Approximate values from a learned model for known or invented materials (not calculations)

Q: What does ML-r²SCAN give for K3Sc3SnSe8 (R-3m)?
A: The vibrational contribution to the free energy at 50 K is 26 meV/atom.

Q: What does ML-r²SCAN give for PtSn3 (P63/mmc)?
A: The vibrational contribution to the free energy at 50 K is 17 meV/atom.

Q: What does ML-r²SCAN give for AgPtRhO4 (Imma)?
A: The vibrational contribution to the free energy at 50 K is 67 meV/atom.

Q: What does ML-r2SCAN+U give for Cu2NiSiO5 (P1)?
A: The vibrational contribution to the free energy at 50 K is 75 meV/atom.

Task: estimate the ML-r2SCAN+U result for manganese aluminate (MnAl2O4) (Fd-3m).
Answer: vibrational contribution to the free energy at 50 K 82 meV/atom

Q: What does ML-r2SCAN+rVV10 give for Te3S3ICl2 (P21)?
A: The vibrational contribution to the free energy at 50 K is 26 meV/atom.

Task: estimate the ML-r²SCAN result for Sc5Pt4 (Pnma).
Answer: vibrational contribution to the free energy at 50 K 26 meV/atom

Task: estimate the ML-r²SCAN result for CaNbRh2Bi2 (Pmn21).
Answer: vibrational contribution to the free energy at 50 K 25 meV/atom

Q: What does ML-r²SCAN give for Li10Zn4Se9 (P42/nmc)?
A: The vibrational contribution to the free energy at 50 K is 38 meV/atom.

Task: estimate the ML-r²SCAN result for Y6Fe8B3Se21 (P21/m).
Answer: vibrational contribution to the free energy at 50 K 33 meV/atom

Q: What does ML-r2SCAN+rVV10 give for N (I41/a)?
A: The vibrational contribution to the free energy at 50 K is 92 meV/atom.

Q: What does ML-r2SCAN+rVV10 give for BaYNaTe3 (Cmcm)?
A: The vibrational contribution to the free energy at 50 K is 18 meV/atom.

Task: estimate the ML-r²SCAN result for Ti6IrF12 (R-3).
Answer: vibrational contribution to the free energy at 50 K 49 meV/atom

Q: What does ML-r²SCAN give for Ag2ZrTeO6 (R3)?
A: The vibrational contribution to the free energy at 50 K is 58 meV/atom.

Q: What does ML-r²SCAN give for CaAuSi3 (I4mm)?
A: The vibrational contribution to the free energy at 50 K is 38 meV/atom.

Task: estimate the ML-r²SCAN result for strontium chlorofluoride (SrClF) (P4/nmm).
Answer: vibrational contribution to the free energy at 50 K 33 meV/atom